AlScCa3Sb4 (P-4m2); ML-DFT (r2SCAN); modulus of rigidity 21.8 GPa
CrMgSi2O6 (Pbca); ML-r2SCAN+U+rVV10; modulus of rigidity 62 GPa
Hf2Ba2Ge3O12 (P212121); ML-DFT (r2SCAN); modulus of rigidity 43.8 GPa
CaMgSnS4 (Pmc21); ML-DFT (r2SCAN); modulus of rigidity 31.0 GPa